compound  symmetry  case  method  result
magnesium indium selenide  I$\bar{4}$  temperature: 300  ML-r2SCAN+rVV10  mean κ$_{lat}$ at 300 K with no phonon–isotope scattering (r2SCAN phonon BTE) 5 W m-1 K-1
CrIrO$_{4}$ (110)  I4$_{1}$md  -  ML-DFT-r2SCAN  electron work function 6.2 eV